README: all listed values are machine-learned estimates of what the stated method would give and should not be cited as calculations or measurements. Some random noise has been added.

System: the Al_Si substitutional defect in the interfacial region of YIr (relaxed from COD 1523282)/Si(001) (remark: an idealized interface); functional: ML-predicted r2SCAN; segregation energy (negative when the best interface site is more stable than a site inside the semiconductor): -1.66 eV.
Turning to an interface between Ga and Si(110) containing one Se atom in place of a host Si atom (remark: an idealized interface), the ML-predicted r2SCAN segregation energy amounts to -1.9 eV.
The ML-predicted r2SCAN data give the dopant segregation energy for In occupying one Si site placed at the Yb (fcc)-on-Si(001) interface (remark: an idealized interface) as -1.76 eV.
ML-predicted r2SCAN predicts the segregation energy (minimum dopant energy over interface sites minus its energy within the semiconductor) for one Ta atom in an interstitial position where YGa2 (relaxed from COD 1523117) meets SiGe(110) (remark: an idealized interface) to be -1.2 eV.
The ML-predicted r2SCAN functional places the segregation energy (minimum dopant energy over interface sites minus its energy within the semiconductor) for an interface between CaGe and Ge(001) containing the P-on-Ge substitution (remark: an idealized interface) at -1.4 eV.
For the Pt_i defect in the interfacial region of Nb (bcc)/Si(110) (remark: an idealized interface), the ML-predicted r2SCAN bulk-to-interface transfer energy (dopant energy at the best interface site minus that in the semiconductor) is -2.7 eV.
Evaluating the segregation energy per atom (most stable interface position minus a position inside the semiconductor) for the As_Ge substitutional defect at the plane of contact between Au (fcc) and Ge(110) (remark: an idealized interface) with ML-predicted r2SCAN gives about -1.02 eV.
For Zn occupying one Si site at the buried interface of ScNiGa2 (relaxed from COD 1522446)-covered Si(001) (remark: an idealized interface), the segregation energy at the ML-predicted r2SCAN level of theory is -1.73 eV.
For the Li interstitial at an interface site in the amorphous Ho2Si2O7/Si(001) stack (remark: an idealized interface; a learned potential made the glass), the interface segregation energy at the ML-predicted r2SCAN level of theory is -2.7 eV.
With ML-predicted r2SCAN, the interface segregation energy for substitutional Te at the junction of Ni2B and Si(111) (remark: an idealized interface) is -1.0 eV.
[ML-predicted r2SCAN] The energy of segregation (dopant at the optimal interface site minus dopant in the semiconductor) for the Zn_i defect at the interface of HfW2 on Si(110) (remark: an idealized interface) is -1.63 eV.
Question: For substitutional Al at the ScGe (CrB type)/Si(110) interface (remark: an idealized interface), what is the segregation energy (best interface site versus semiconductor bulk, negative values favour pile-up) in ML-predicted r2SCAN? Answer: about -1.2 eV.
For a system consisting of the TaPt2/Si(001) interface with one H atom in an interstitial position (remark: an idealized interface), the ML-predicted r2SCAN segregation energy (final minus initial energy as the dopant leaves the semiconductor interior for the best interface site) is -2.0 eV.
Note on W at an interstitial site at the SiGe(001) face beneath a layer of amorphous Hf0.9Si0.1O1.45N0.36 (remark: an idealized interface; a learned potential made the glass): segregation energy (final minus initial energy as the dopant leaves the semiconductor interior for the best interface site) with ML-predicted r2SCAN is about -2.92 eV.
The entry for N occupying one Si site at the plane of contact between C49-TiSi2 and SiGe(001) (remark: an idealized interface) records the ML-predicted r2SCAN segregation energy (best interface site versus semiconductor bulk, negative values favour pile-up) as -3.3 eV.
For the segregation energy (minimum dopant energy over interface sites minus its energy within the semiconductor) for Rh2Ge (Co2Si type) on Si(001) with Be on the Si sublattice at the interface (remark: an idealized interface), the ML-predicted r2SCAN value is about -2.04 eV.
In the ML-predicted r2SCAN description of one Sb atom in place of a host Si atom at the interface of amorphous SnO2 on Si(001) (remark: an idealized interface; a learned potential made the glass), the interfacial segregation energy is -0.8 eV.
When an interface between Ti2Cu3 (relaxed from COD 1525232) and Ge(001) containing Ni at an interstitial site (remark: an idealized interface) is treated with ML-predicted r2SCAN, the dopant segregation energy (positive if the dopant prefers the semiconductor interior to every interface site) is -2.2 eV.
